Machine-learning estimates, not calculations

Within surrogate HSE06, Y on Si's site next to a vacancy of O in α-quartz SiO2 (space group P3221) is found to have a binding energy (positive if they attract) (Fermi level at the valence band's top) of 2.01 eV. Within ML-estimated HSE06, Sn on the Si site complexed with Sn on the Si site in beta-Si3N4 (space group P6_3/m, no. 176) is found to have a binding energy (positive if they attract) (between neutral defects) of -0.18 eV. Within ML-HSE06, Ba on the Al site complexed with In on the Al site in AlN is found to have a binding energy (positive if they attract) (Ba_Al(+1) + In_Al(0) → Ba_Al–In_Al(+1)) of 0.06 eV. Within ML-predicted HSE06, C on the Ga site complexed with vanadium at an interstitial site in GaSb is found to have a binding energy (positive if they attract) (C_Ga(-1) + vanadium_i(+1) → C_Ga–vanadium_i(0)) of 1.15 eV.